# Surrogate-model predictions (not simulated directly)

When C$_{3}$H$_{8}$N$_{2}$S$_{2}$ [P2$_{1}$/c, #14] is calculated with ML-r²SCAN+rVV10, the mean electron effective mass is 3.2 electron masses.
We ran ML-r2SCAN on CuNa₆B₄O₁₀ [P1̄] and found that its mean electron effective mass is 24.9 electron masses.